These calculated values have been blurred a little, so none is exact.

[approximate r²SCAN] The segregation energy (from the interior of Si) for the Si0.75Ge0.25/Si(001) heterostructure with an interfacial Ge or Si atom replaced by In (0.84×10¹⁴ atoms/cm²) (remark: the alloy is an ordered stand-in) is -0.12 eV.
In approximate r²SCAN, the free energy of segregation to grain boundaries associated with Cu solute in hcp Co at 600 K is 0.0 eV.
Entry for orthorhombic LaRhO3(001) on cubic GaAs(110): approximate r2SCAN+rVV10 with HSE06 band edges conduction offset (film less substrate) = about -0.15 eV.
For the transition level below conduction band (0/-1) of the Ca_Zr–V_O center in monoclinic ZrO2, approximate HSE yields about 0.59 eV.
The approximate r²SCAN prediction for the top of the highest hop in which the guest moves of vacancy-mediated Bi diffusion on the Si sublattice in SiC (F-43m, 3C, singly negative, unpaired electrons: 2) (remark: The final single points moved r2SCAN's barrier by +0.19 eV, so it depends on the k-points, or on which electronic state a run finds; At the lowest form or the saddle a carrier is only weakly bound, and spreads over much of the supercell; In HSE06 the form with 0 unpaired electrons is 0.09 eV lower, and its own barrier is 4.93 eV) is 2.62 eV.
The migration barrier (in all three dimensions) for migration of the N interstitial in TiO2 (P4_2/mnm, rutile, triply positive), according to approximate HSE, is 0.86 eV.
Using approximate LDA (VASP, on a learned potential's structure, mesh ang: 32), we find that the segregation energy per defect for a Σ3(112) boundary in molybdenum containing an interstitial oxygen impurity at site 1 is about -2.09 eV.
Approximate HSE | substitutional Sn on the Ga or In site at the In0.5Ga0.5P/GaAs(001) heterointerface (1.56×10¹⁴ atoms/cm²) | segregation energy (from the interior of GaAs) | about -0.12 eV
In approximate HSE, the binding energy (positive if they attract) (between neutral defects) associated with the P_Si–Y_Zr center in ZrSiO4 (I4_1/amd) is 5.97 eV.
For the binding energy (positive if they attract) (C_O(-1) + Ga_Si(-1) → C_O–Ga_Si(-2)) for the C_O–Ga_Si center in α-quartz SiO2 (P3_221) (remark: C_O–Ga_Si can rearrange into a lower defect), the approximate HSE value is about -0.5 eV.
Note that the approximate HSE transition level above valence band (+1/0) for the Ti_Hf–Y_Hf center in ferroelectric orthorhombic HfO2 (remark: the host may rearrange around Ti_Hf–Y_Hf(+1)) is about 0.11 eV.
Evaluating the metastable transition level above valence band (+2/+1) for Cl on S's site next to Cl on S's site in zinc-blende ZnS (F-43m) with approximate r²SCAN gives about 2.39 eV.
The approximate r²SCAN prediction for the lowest energy found relative to the nearest pair (charge +1, 4.52 Å apart) of the As_Si–C_Si center in c-Si is -0.7 eV.
For the BaTiO3–PbTiO3 heterointerface, pseudomorphic on LaAl0.75In0.25O3(001), we find the approximate dielectric-dependent hybrid+SOC hole barrier from the first layer into the second to be about -1.07 eV.
Note on the Zn_Ga–V_Ga center in cubic GaAs (remark: Zn_Ga–v_Ga can rearrange into a lower defect): transition level above valence band (-3/-4) with approximate HSE is 1.4 eV.
